Approximate values from a learned model for real and hypothetical materials (not calculations).

[ML-r2SCAN+U] Rb2NaPuF6 [P21/c]: formation energy = -3.5 eV per atom
[ML-r2SCAN] BaScTe2 [R-3m]: formation energy = -1.6 eV per atom
[ML-r2SCAN+rVV10] Lu2AgSbTe2 [R-3m]: formation energy = -1.0 eV per atom
[ML-r2SCAN] Rb2Y2B2TeO10 [P21/c]: formation energy = -2.6 eV per atom
[ML-r2SCAN] Ca6Ni23Sn15Bi3P6 [Pm]: formation energy = -0.4 eV per atom
[ML-r2SCAN] RhMnZn14 [Imma]: formation energy = -0.1 eV per atom
[ML-r2SCAN] MgIr3B [R-3m]: formation energy = -0.3 eV per atom
[ML-r2SCAN+rVV10] KCd3GaCl10 [P3c1]: formation energy = -1.5 eV per atom